Within ML-r2SCAN+rVV10 with HSE06 band edges, the CuAu(101)–Y₂Si₂O₇(111) interface is found to have an n-type barrier height of 2.89 eV.
amorphous Ti72Ta18Al10 oxide was studied in ML-r2SCAN+rVV10 (remark: a learned potential made the glass), where its energy of formation from the elements equals -3.24 eV/atom.
a-Si₁₂Sb₄₂Te₉S₃₇ (at.%) was studied in ML-HSE06 (remark: a learned potential made the glass), where its predicted electronic gap not counting tail states equals 1.78 eV.
Zr₄NbRu₅ (space group R3̄m) was studied in ML-r2SCAN, where its predicted band gap equals 0.00 eV.